Surrogate-model predictions for possibly hypothetical materials (not simulated directly):

With ML-r²SCAN, we obtain for Ba$_{4}$Lu$_{6}$O$_{13}$ [Iba2, orthorhombic] an averaged LO-phonon energy E$_{LO}$ of 54 meV.

Calculations on LiLa(CN$_{2}$)$_{2}$ [P2$_{1}$/m, monoclinic] with ML-r²SCAN yield an averaged LO-phonon energy E$_{LO}$ of 53 meV.

Calculations on PtGe$_{3}$P$_{2}$ [P1, triclinic] with ML-r²SCAN yield an averaged LO-phonon energy E$_{LO}$ of 29 meV.

With ML-r²SCAN, we obtain for SrTiSiO$_{5}$ [P2$_{1}$/c, monoclinic] an averaged LO-phonon energy E$_{LO}$ of 76 meV.